ScNb3S6 in P6322, No. 182, temperature: 300 | ML-r2SCAN+rVV10 | κ_L (avg., isotopically pure, 300 K, r2SCAN-BTE) 17.7 W/(m K)
Ba2OsH6 in Fm-3m, No. 225 | ML-DFT (r2SCAN) | κ_L (avg., isotopically pure, 300 K, r2SCAN-BTE) 9.5 W/(m K)
ScTmO3 in R-3, No. 148, temperature: 300 | ML-DFT (r2SCAN) | κ_L (avg., isotopically pure, 300 K, r2SCAN-BTE) 10.7 W/(m K)
Y3ONSe2 in C2/m, No. 12, 300 K | ML-DFT (r2SCAN) | isotopically pure κ_ph 5.1 W/(m K)
Zn4Ir2Se4S3 in Fd-3m, No. 227 | ML-DFT (r2SCAN) | κ_L (avg., isotopically pure, 300 K, r2SCAN-BTE) 9.3 W/(m K)
SiTe2 in P1, No. 1, 300 K | ML-r2SCAN+rVV10 | isotopically pure κ_ph 1.43 W/(m K)
Sr12Ca12SiSn3O32 in P1, No. 1, 300 K | ML-DFT (r2SCAN) | isotopically pure κ_ph 2.68 W/(m K)
HfNH in Pnma, No. 62, 300 K | ML-DFT (r2SCAN) | isotopically pure κ_ph 23.3 W/(m K)
Ba2MgH6 in P-3m1, No. 164, 300 K | ML-DFT (r2SCAN) | isotopically pure κ_ph 5.8 W/(m K)
Ca3Ga2Sn4O14 in P321, No. 150, temperature: 300 | ML-DFT (r2SCAN) | κ_L (avg., isotopically pure, 300 K, r2SCAN-BTE) 1.35 W/(m K)
Rb2CrSe2 in Ibam, No. 72, temperature: 300 | ML-DFT (r2SCAN) | κ_L (avg., isotopically pure, 300 K, r2SCAN-BTE) 1.03 W/(m K)
Gd2US6 in P2/c, No. 13, 300 K | ML-DFT (r2SCAN) | isotopically pure κ_ph 2.02 W/(m K)
TiSnO3 in P-31c, No. 163, temperature: 300 | ML-DFT (r2SCAN) | κ_L (avg., isotopically pure, 300 K, r2SCAN-BTE) 6.6 W/(m K)
BeAgF5 in Immm, No. 71, 300 K | ML-DFT (r2SCAN) | isotopically pure κ_ph 2.58 W/(m K)
SiPO3N in P1, temperature: 300 | ML-DFT (r2SCAN) | κ_L (avg., isotopically pure, 300 K, r2SCAN-BTE) 23.5 W/(m K)
Cu2CrO5 in C2/c, No. 15, 300 K | ML-r2SCAN+U | isotopically pure κ_ph 2.33 W/(m K)